Machine-learning estimates, not calculations

Task: estimate the ML-predicted r2SCAN+rVV10 result for orthorhombic LaLuO3(001) with an orthorhombic Pd3Te2(010) overlayer (remark: this method failed a lab check: work of separation).
Answer: separation work 1 J m⁻²

Q: What does ML-predicted r2SCAN+rVV10 give for orthorhombic NiGe(011) with an orthorhombic Cu3Ge(100) overlayer?
A: The separation work is 2.1 J m⁻².

Q: What does ML-predicted r2SCAN+rVV10 give for Fd-3m YPt2(100) on Pnma ZrGe(110)?
A: The separation work is 2.9 J m⁻².

Task: estimate the ML-predicted r2SCAN+rVV10 result for cubic NaF(100) with a cubic Co2MnGa(100) overlayer (remark: this method failed a lab check: work of separation).
Answer: separation work 0.5 J m⁻²

Task: estimate the ML-predicted r2SCAN+rVV10 result for orthorhombic Ca3Ti2O7(100) with a tetragonal Pt3Ge(112) overlayer (remark: this method failed a lab check: work of separation).
Answer: separation work 1.3 J m⁻²

Q: What does ML-predicted r2SCAN+rVV10 give for cubic MgAu(110) with a cubic NdTe(100) overlayer?
A: The separation work is 1 J m⁻².

Task: estimate the ML-predicted r2SCAN+rVV10 result for cubic SrMg(110) with a rhombohedral Ti8C5(0001) overlayer.
Answer: separation work 2.3 J m⁻²

Q: What does ML-predicted r2SCAN+rVV10 give for tetragonal AgInSe2(101) with an orthorhombic Pd2B(110) overlayer (remark: this method failed a lab check: work of separation)?
A: The separation work is 1.3 J m⁻².

Q: What does ML-predicted r2SCAN+rVV10 give for tetragonal BaAu2O4(112) with a tetragonal Ti2N(110) overlayer (remark: this method failed a lab check: work of separation)?
A: The separation work is 7.4 J m⁻².

Q: What does ML-predicted r2SCAN+rVV10 give for orthorhombic MoP2(010) with a cubic SrMg(110) overlayer?
A: The separation work is 2 J m⁻².

Task: estimate the ML-predicted r2SCAN+rVV10 result for cubic CsCl(110) with a cubic Ir(100) overlayer (remark: this method failed a lab check: work of separation).
Answer: separation work 0.6 J m⁻²

Q: What does ML-predicted r2SCAN+rVV10 give for cubic HoAs(100) with a cubic Pd3Sn(111) overlayer?
A: The separation work is 1.7 J m⁻².